These calculated values have been blurred a little, so none is exact.

The approximate HSE highest saddle-point energy for solute jumps for diffusion of Ti-site Ge via Ti vacancies in TiO2 (No. 136, rutile, net charge -4) is 1.41 eV.
Approximate r²SCAN lowest site segregation energy ΔE_seg for Au in hcp Co at 650 K: about -0.55 eV.
We consider R-3m SnSb2Te4(0001) on R-3c Cr2O3(0001), for which the approximate r2SCAN+rVV10 work of separation (WoS) is 0.2 J m⁻².
Result for Ru_i diffusion in AlAs (net charge 0, unpaired electrons: 2), approximate r²SCAN level, E_mig for 3D diffusion: 1.80 eV.
For a pair made of the O vacancy and O-site N in ferroelectric orthorhombic HfO2 (remark: N_O–v_O(+5) may not be converged; a level of N_O–v_O may be missing), the approximate HSE (3+/5+) thermodynamic transition level above the valence band edge is about 1.4 eV.
We consider a pair made of interstitial Li and O-site N in beta-Ga2O3 (No. 12), for which the approximate HSE complex binding energy for Fermi level at the conduction band minimum (positive means attraction) is about 1.25 eV.
